Estimated by a model fitted to DFT

compound & theory & remark & work of separation [J/m²] \\
\hline
hexagonal TaSi₂ (0001)/NaCl-type LiI (110) stack & ML-predicted r2SCAN+rVV10 & this method failed a lab check: work of separation & 0.75 \\
rhombohedral BaTiO₃ (112̄0)/orthorhombic CaTiO₃ (001) stack & ML-predicted r2SCAN+rVV10 & - & 2.64 \\
Mg(0001) on Ni2Si(101) (Co2Si structure) & ML-predicted r2SCAN+rVV10 & this method has passed no lab check, and failed one on pairs that react & 2.52 \\
Pm-3m LuMg(100) on R-3 BaSnF6(01-12) & ML-predicted r2SCAN+rVV10 & this method failed a lab check: work of separation & 3.94 \\
I41md NbAs(001) on Pnma Ni2Ge(100) & ML-predicted r2SCAN+rVV10 & - & 3.74 \\
monoclinic TaSb₂ (201̄)/tetragonal TiAl (101) stack & ML-predicted r2SCAN+rVV10 & - & 2.26 \\
trigonal TiSe₂ (0001)/cubic LaNi₂ (111) stack & ML-predicted r2SCAN+rVV10 & - & 1.74 \\
hexagonal Ti (0001)/FeB-type ZrGe (110) stack & ML-predicted r2SCAN+rVV10 & - & 3.28 \\
MgCu2-type HfMo₂ (110)/B2 ThTe (110) stack & ML-predicted r2SCAN+rVV10 & - & 3.05 \\
Amm2 KNbO3(010) on Pm-3m PbTiO3(110) & ML-predicted r2SCAN+rVV10 & - & 2.53 \\
CrSi2-type TaGe₂ (101̄0)/SiO₂ (100) (P4₁2₁2) stack & ML-predicted r2SCAN+rVV10 & this method failed a lab check: work of separation & 2.9 \\
monoclinic Nb₆C₅ (111̄)/hexagonal Ti (101̄0) stack & ML-predicted r2SCAN+rVV10 & - & 5.31 \\
Pnma Ru2Si(010) on Ia-3 Dy2O3(110) & ML-predicted r2SCAN+rVV10 & this method failed a lab check: work of separation & 1.6 \\
Im-3m W(100) on Fm-3m CaTe(100) & ML-predicted r2SCAN+rVV10 & this method failed a lab check: work of separation & 1.78 \\
rutile-type IrO₂ (100)/face-centered cubic Pb (111) stack & ML-predicted r2SCAN+rVV10 & - & 1.85 \\
cubic BaF₂ (110)/zircon-type HfSiO₄ (100) stack & ML-predicted r2SCAN+rVV10 & - & 1.1 \\
Ru (0001) deposited on Sr₂TiO₄ (001) (K2NiF4 structure) & ML-predicted r2SCAN+rVV10 & this method failed a lab check: a work of adhesion's change between two substrates & 1.01 \\
Ti(0001) on Sr-ended SrSnO3(010) (orthorhombic perovskite structure) & ML-predicted r2SCAN+rVV10 & this method failed a lab check: a work of adhesion's change between two substrates & 1.84 \\
hexagonal Sc₅Ge₃ (101̄0)/tetragonal TiH₂ (101) stack & ML-predicted r2SCAN+rVV10 & - & 2.15 \\
cubic TmAu (110)/trigonal TiS₂ (0001) stack & ML-predicted r2SCAN+rVV10 & this method failed a lab check: work of separation & 2.04 \\
cubic NdB₆ (111)/tetragonal TaO₂ (101) stack & ML-predicted r2SCAN+rVV10 & - & 1.95 \\
Cu₃Au (111) deposited on GaN (101̄0) (wurtzite structure) & ML-predicted r2SCAN+rVV10 & this method failed its lab check & 1.81 \\
GdFeO3-type SrRuO₃ (100)/rhombohedral MnTiO₃ (011̄2) stack & ML-predicted r2SCAN+rVV10 & this method failed a lab check: work of separation & 1.58 \\
tetragonal Ba₄As₂O (001)/cubic RbCl (100) stack & ML-predicted r2SCAN+rVV10 & - & 0.33 \\
Pm-3m Ti3AlC(111) on Immm V3B4(001) & ML-predicted r2SCAN+rVV10 & - & 5.14 \\
Immm Li2PdO2(001) on Ibam SiSe2(110) & ML-predicted r2SCAN+rVV10 & - & 0.26 \\
Ama2 Sr2SnS4(010) on P-4m2 AlInAs2(100) [zincblende (110)] & ML-predicted r2SCAN+rVV10 & - & 0.77 \\
I4/mmm Pt2Si(100) on P4/mmm BaNb4O6(100) & ML-predicted r2SCAN+rVV10 & - & 2.63 \\
cubic InP (110)/t-ZrO₂ (100) stack & ML-predicted r2SCAN+rVV10 & - & 0.58 \\
hexagonal Zr (101̄0)/M-GdNbO₄ (010) stack & ML-predicted r2SCAN+rVV10 & this method failed a lab check: work of separation & 2.13 \\
rhombohedral Sb (011̄5)/cubic CaO (100) stack & ML-predicted r2SCAN+rVV10 & this method failed a lab check: work of separation & 0.39 \\
hexagonal Ta₂AlC (0001)/cubic NiMnSb (111) stack & ML-predicted r2SCAN+rVV10 & - & 3.9 \\